Machine-learning estimates, not calculations

crystal	method	remark	ideal work of separation (W_sep) [J/m2]
P213 ZrOS(110) covered by I4/mmm HfH2(112)	ML-predicted r2SCAN+rVV10	this method failed a lab check: work of separation	2
Fddd Sc2Se3(001) covered by Fm-3m CoSi2(111)	ML-predicted r2SCAN+rVV10	this method failed a lab check: work of separation	0.8
I4/mmm Ba3In2O6(001) covered by P4/nmm BaHCl(001)	ML-predicted r2SCAN+rVV10	-	0.6
Fm-3m K2SnCl6(111) covered by Fd-3m Bi2Ir2O7(111)	ML-predicted r2SCAN+rVV10	this method failed a lab check: work of separation	0.7
I4/mcm BaTe2(100) on Fdd2 Sr3As4(010)	ML-predicted r2SCAN+rVV10	-	0.7
Pm-3m VRh3(100) covered by Fd-3m HfMo2(100)	ML-predicted r2SCAN+rVV10	-	5.4
Pm-3m KMgH3(100) covered by Pnma ZrGe(001)	ML-predicted r2SCAN+rVV10	this method failed a lab check: work of separation	0.6
Pm-3m LiTl(111) covered by P-3m1 Ta2C(0001)	ML-predicted r2SCAN+rVV10	-	2.5
Cmcm Ta3N5(001) covered by Cmcm LaRh(010)	ML-predicted r2SCAN+rVV10	this method failed a lab check: work of separation	2.1
P21/c Bi2O3(010) covered by Fm-3m Pt(100)	ML-predicted r2SCAN+rVV10	this method failed a lab check: work of separation	1.1
P213 FeSi(100) covered by P4/mmm FePt(001)	ML-predicted r2SCAN+rVV10	this method failed a lab check: work of separation	4.2
Fm-3m Pt(110) on P-3m1 Ti2O(01-11)	ML-predicted r2SCAN+rVV10	-	4.8
P6/mmm ThNi2(0001) covered by Pm-3m LaPb3(111)	ML-predicted r2SCAN+rVV10	-	2.6
Fm-3m CrN(100) on I-4 Cu2ZnSnSe4(100)	ML-predicted r2SCAN+rVV10	-	0.6
R-3 Mo3Te4(10-11) on Fm-3m RbBr(110)	ML-predicted r2SCAN+rVV10	this method failed a lab check: work of separation	0.4
P-3m1 SnSe2(0001) covered by Ccce AuSn4(001)	ML-predicted r2SCAN+rVV10	this method failed a lab check: work of separation	0.5